Estimated by a model fitted to DFT

Compound, Functional, Remark, Work of separation W_sep [J/m^2]
Fm-3m La(110)/P63/mmc MoS2(0001), ML-r2SCAN+rVV10, this method failed a lab check: work of separation, 1.22
SnO(001) with a Ni(111) overlayer, ML-r2SCAN+rVV10, this method failed a lab check: a work of adhesion's change between two substrates, 1.97